Crystal; Symmetry; System; Theory; Remark; Result
MgSe0.1875Te0.8125/MgTe on GaSb(110); -; -; ML-HSE06 + SOC; this method failed a lab check; hole barrier from the first layer into the second -0.12 eV
film of titanium nitride (001) on hafnium oxide (101) (tetragonal zirconia structure); -; -; ML-r2SCAN+rVV10; this method failed a lab check; work of separation 1.44 J/m²
Sb24H22Na2O12P4; P-1; -; ML-r2SCAN+rVV10; -; mean electron mass 0.67 electron masses
C6H4ReN4O2; No. 19; -; ML-r2SCAN+rVV10; -; shear modulus 7.8 GPa
Ca4P2O(110) on a barium orthotitanate (001) substrate; -; -; ML-r2SCAN+rVV10 with HSE06 band edges; -; valence offset (film less substrate) 3.39 eV
Ge; No. 227; vacancy-mediated germanium self-diffusion, path: the easiest; ML-r2SCAN on a learned potential's paths; -; migration barrier 0.37 eV
β-Al0.5In0.25Ga1.25O3/β-Al0.5Ga1.5O3 on β-Al0.5In0.25Ga1.25O3(010); -; -; an ML model of a dielectric-dependent hybrid + SOC; this method failed a lab check; electron barrier from the first layer into the second 0.23 eV
SiH16C10N3F9; No. 2; -; ML-HSE06; -; predicted band gap 5.24 eV
Au(111) on Al-ended Nb2AlC(0001) (211 MAX structure); -; -; ML-r2SCAN+rVV10; this method failed a lab check; work of separation 3.28 J/m²
Al0.875Ga0.125As/MgS0.125Se0.875 on In0.3125Ga0.6875As(001); -; -; ML-HSE06 + SOC; this method failed a lab check; electron barrier from the first layer into the second 0.09 eV
amorphous H47Si29Y24 oxide; -; -; ML-r²SCAN; a learned potential made the glass; static dielectric constant 8.4
In0.125Ga0.875As0.875P0.125/AlAs0.75P0.25 heterostructure, coherently strained to (001)-oriented In0.25Al0.75P; -; -; ML-HSE06 + SOC; this method failed a lab check; electron barrier from the first layer into the second -0.09 eV
glassy Se0.51S0.34Sb0.11Si0.04; -; -; ML-r2SCAN+D3; a learned potential made the glass; formation energy -0.03 eV/atom
glassy Si0.46Te0.37In0.17; -; -; ML-r2SCAN+D3; a learned potential made the glass; predicted gap without tail states 1.21 eV
HfSb4; P4/mcc; -; ML-r2SCAN+rVV10; -; predicted band gap 0.00 eV
glassy Y0.73Si0.14Al0.13O1.57; -; -; ML-r²SCAN; a learned potential made the glass; formation energy -3.47 eV/atom